Rough figures, taken from calculations and perturbed at random.

With exchange and correlation described by approximate r2SCAN, the metastable charge-state transition level (1+/0) referenced to the VBM for the $\mathrm{P_{Si}}$–$\mathrm{V_{Hf}}$ center in hafnium silicate (I4$_1$/amd, #141) (remark: the host may rearrange around P_Si–v_Hf(+1); P_Si–v_Hf can rearrange into a lower defect) is about 0.7 eV.
In this work, the ideal work of separation (W$_{sep}$) for L12 CuAu$_3$ (111)/rhombohedral Th$_3$N$_4$ (0001) (remark: this method failed a lab check: work of separation) at the approximate r²SCAN+rVV10 level is 1.09 J/m2.
Entry for Al replacing Ge or Si at the interface between Si$_{0.75}$Ge$_{0.25}$ and the Si(110) substrate (1.19×10¹⁴ per cm²) (remark: the alloy is an ordered stand-in): approximate HSE06 interfacial segregation energy relative to bulk Si$_{0.75}$Ge$_{0.25}$ = about 0.04 eV.
Note that the approximate r2SCAN three-dimensional migration energy for vacancy-mediated P diffusion on the N sublattice in wurtzite gallium nitride (q = +1) is 4.7 eV.
Using approximate r²SCAN+rVV10 with HSE06 band edges, we find that the conduction band lineup (Sr$_4$P$_2$O measured from AlGa$_3$N$_4$) for a tetragonal Sr$_4$P$_2$O (001)/monoclinic AlGa$_3$N$_4$ (010) [wurtzite (11-20)] junction is -0.4 eV.
In approximate r2SCAN, the formation energy of a vacancy associated with Pd migration by the vacancy mechanism in Rh (Fm-3m, fcc, on Rh's site, paired with a vacancy of Rh) is 1.5 eV.
System: Pb in place of Ge or Si at the interface of Si0.5Ge0.5 on Si(110) (1.19×10¹⁴ per cm²) (remark: the alloy is an ordered stand-in); functional: approximate r2SCAN; interface segregation energy E$_{seg}$ with respect to bulk Si: -0.1 eV.
Estimated conduction band lineup (PbFI measured from HfSe$_2$) for the 2D heterostructure PbFI/HfSe$_2$ (approximate r²SCAN+rVV10 with HSE06 band edges): 0.64 eV.
Going by approximate r2SCAN, the solute energy within In$_{0.5}$Ga$_{0.5}$P referenced to that within GaAs for the Mg-on-Ga or Mg-on-In substitutional defect at the interface of In$_{0.5}$Ga$_{0.5}$P on (001) GaAs (1.56×10¹⁴ per cm²) should be about -0.08 eV.
With exchange and correlation described by approximate HSE06, the energy barrier for migration within the (0 0 1) plane for interstitial Ga diffusion in rhombohedral yttrium oxyfluoride (q = +1) is 1.7 eV.
The approximate r2SCAN result for the charge-state transition level (2+/1+) referenced to the VBM of the $\mathrm{Ge_{Zr}}$–$\mathrm{Ta_{Zr}}$ center in monoclinic zirconia (P2$_1$/c, #14) is about -0.76 eV.
In the case of a cubic GaN (100)/orthorhombic Ba$_5$Sb$_4$ (001) junction, the valence band lineup (GaN measured from Ba$_5$Sb$_4$) from approximate r²SCAN+rVV10 with HSE06 band edges is about -0.97 eV.
Checked the approximate HSE06 interface segregation energy E$_{seg}$ with respect to bulk Si for substitutional Tl on Ge or Si sites at the Ge/Si(111) interface (1.95×10¹⁴ per cm²) and got -0.35 eV.
